Machine-learned estimates follow: all values approximate what the named method would give, and none is a calculation or measurement. Some random noise has been added.

The dopant segregation energy obtained with ML-predicted r2SCAN for the silver interstitial where CoAl meets Si (001) (remark: an idealized interface) is -2.14 eV.
In the ML-predicted r2SCAN description of interstitial hydrogen at the plane of contact between WGe2 and Si (001) (remark: an idealized interface), the dopant segregation energy (positive if the dopant prefers the semiconductor interior to every interface site) is about -0.70 eV.
Density functional theory with ML-predicted r2SCAN puts the segregation energy (negative when the best interface site is more stable than a site inside the semiconductor) for antimony substituting for Si sitting between the W film and the Si (111) surface (remark: an idealized interface) at -0.8 eV.
For the magnesium-on-Si substitution at the interface of Si (110) with an overlayer of Mo (remark: an idealized interface), ML-predicted r2SCAN gives the dopant segregation energy (positive if the dopant prefers the semiconductor interior to every interface site) as about -3.0 eV.
The ML-predicted r2SCAN result for the solute segregation energy (energy with the dopant at its preferred interface site less that with it in the semiconductor) of oxygen at an interstitial site at the Si (001) face beneath a layer of a-Al0.6Si0.4O1.7 (remark: an idealized interface; a learned potential made the glass) is -1.10 eV.
Checked the ML-predicted r2SCAN segregation energy per dopant atom for the Li/Ge (110) interface with a single tellurium atom replacing Ge (remark: an idealized interface) and got -2.05 eV.
[ML-predicted r2SCAN] The segregation energy (dopant energy at the best interface site minus that inside the semiconductor) for the PtGe/Si (111) heterointerface hosting boron on a host lattice site (remark: an idealized interface) is about -0.73 eV.
